Machine-learning estimates, not calculations

estimated r²SCAN+rVV10 run on Nb₃Te (100) on a Ta₃N₅ (110) substrate (remark: this method failed a lab check: work of separation) finished: interfacial work of separation = 2.77 J m-2
estimated r²SCAN+rVV10 run on HfH₂ (101) on a Cr₃C (010) substrate finished: interfacial work of separation = 3.95 J m-2